ML-r2SCAN meta-GGA gives the (001) surface of BaLa$_5$Ga$_3$ (space group Amm2) a work function of 2.40 eV.
ML-r2SCAN meta-GGA predicts that the (10$\bar{1}$) surface of In$_8$Hf$_2$Ge$_{15}$ (space group C2/c) has a work function of 4.37 eV.